Machine-learning estimates, not calculations

Bi4Si3O12(110) [I-43d] covered by NaAlF4(010) [Cmcm]
functional: ML-estimated r²SCAN+rVV10
ideal work of separation: 0.5 J/m^2

Pt(111) [Fm-3m] covered by MgPd(110) [Pm-3m]
functional: ML-estimated r²SCAN+rVV10
ideal work of separation: 3.59 J/m^2